Estimated by a model fitted to DFT

| formula | symmetry | system | functional | remark | result |
|---|---|---|---|---|---|
| cuprite Cu2O | Pn-3m, no. 224 | S_i migration, charge state 0 | ML-DFT-HSE06 | - | migration barrier 0.59 eV |
| α-Al2O3 | R-3c | interstitial Be next to interstitial O | ML-predicted DFT-HSE06 | shallow levels aren't counted | ε(+3/+2) − Ev 0.2 eV |
| 4H-SiC | P63mc | Bi on C's site next to La on C's site | ML-estimated DFT-HSE06 | shallow levels aren't counted | Ec − ε(+3/+2) 2.72 eV |
| monoclinic HfO2 | P2_1/c, no. 14 | Lu incorporated on the Hf sublattice next to an interstitial Ni atom | ML-DFT-HSE06 | shallow levels aren't counted | Ec − ε(+1/0) 3.19 eV |
| wurtzite ZnO | P6_3mc, no. 186 | interstitial Li atom next to an interstitial Mn atom | ML-predicted DFT-HSE06 | - | binding energy of the complex (positive means attraction) for Fermi energy at the valence band edge -1.29 eV |
| wurtzite GaN | - | interstitial Be atom next to an interstitial Be atom | surrogate DFT-HSE06 | - | binding energy of the complex (positive means attraction) for (Be_i–Be_i)^+1 from Be_i^+2 + Be_i^+2 + 3 e⁻ -0.05 eV |
| cubic BN | F-43m, no. 216 | Cl incorporated on the N sublattice next to a B monovacancy | ML-DFT-HSE06 | shallow levels aren't counted | ε(+2/+1) − Ev 0.21 eV |
| rutile TiO2 | - | F incorporated on the O sublattice next to S incorporated on the O sublattice | ML-estimated DFT-HSE06 | shallow levels aren't counted | ε(+3/+1) − Ev 1.5 eV |
| diamond cubic Si | Fd-3m, no. 227 | Nb at a substitutional site next to S at a substitutional site | ML-estimated DFT-HSE06 | - | binding energy of the complex (positive means attraction) for (Nb_Si–S_Si)^0 from Nb_Si^0 + S_Si^0 1.41 eV |
| β-Ga2O3 | C2/m, no. 12 | Ca incorporated on the Ga sublattice next to an interstitial C atom | ML-predicted DFT-HSE06 | shallow levels aren't counted | ε(+1/0) − Ev 2.79 eV |
| cubic BAs | F-43m, no. 216 | Hf incorporated on the B sublattice next to In incorporated on the B sublattice | ML-DFT-HSE06 | - | binding energy of the complex (positive means attraction) for (Hf_B–In_B)^+1 from Hf_B^+1 + In_B^0 -0.07 eV |
| alpha-quartz SiO2 | P3_221, no. 154 | Re incorporated on the Si sublattice next to an interstitial F atom | ML-predicted DFT-HSE06 | shallow levels aren't counted | ε(0/-1) − Ev 5.53 eV |
| hcp Co | P6_3/mmc, no. 194 | vacancy-mediated La diffusion on the Co sublattice | estimated DFT-r2SCAN | - | migration barrier 1.56 eV |
| tetragonal ZrO2 | P4_2/nmc, no. 137 | vacancy-mediated I diffusion on the O sublattice, charge state -1 | ML-predicted DFT-r2SCAN | - | migration barrier 3.22 eV |
| Ge | Fd-3m | Br migration by the interstitial mechanism, diamond-cubic, charge -1 | ML-DFT-r2SCAN | - | migration barrier 1.09 eV |
| zinc-blende InP | F-43m, no. 216 | Hf incorporated on the In sublattice next to Ti incorporated on the In sublattice | ML-DFT-HSE06 | - | binding energy of the complex (positive means attraction) for (Hf_In–Ti_In)^+2 from Hf_In^+1 + Ti_In^+1 -0.28 eV |
| wurtzite AlN | P6_3mc, no. 186 | Na incorporated on the Al sublattice next to an interstitial H atom | surrogate DFT-HSE06 | - | binding energy of the complex (positive means attraction) for neutral defects 4.8 eV |
| molybdenite (MoS2) | P6_3/mmc, no. 194 | Ba incorporated on the Mo sublattice next to Re incorporated on the Mo sublattice | ML-estimated DFT-HSE06 | shallow levels aren't counted | Ec − ε(0/-1) 1.03 eV |
| bixbyite In2O3 | Ia-3 | C on O's site next to Sr on In's site | ML-DFT-HSE06 | shallow levels aren't counted | ε(+5/+3) − Ev 1.97 eV |
| ordered zinc-blende Si0.5Ge0.5 | F-43m, no. 216 | Al_i migration, charge state 0 | surrogate DFT-HSE06 | - | migration barrier 1.36 eV |
| 2H-WS2 | P63/mmc | Y on W's site next to interstitial K | ML-predicted DFT-HSE06 | shallow levels aren't counted | ε(0/-1) − Ev 0.38 eV |
| zinc-blende GaAs | F-43m, no. 216 | vacancy-mediated W diffusion on the Ga sublattice, charge state -2 | ML-DFT-HSE06 | - | migration barrier 2.32 eV |
| fcc Pt | Fm-3m, no. 225 | vacancy-mediated F diffusion on the Pt sublattice | ML-DFT-r2SCAN | - | migration barrier 0.82 eV |
| 2H-WSe2 | P63/mmc | N on Se's site next to P on Se's site | ML-estimated DFT-HSE06 | - | binding energy of the complex (positive means attraction) for (N_Se–P_Se)^-1 from N_Se^0 + P_Se^-1 0.05 eV |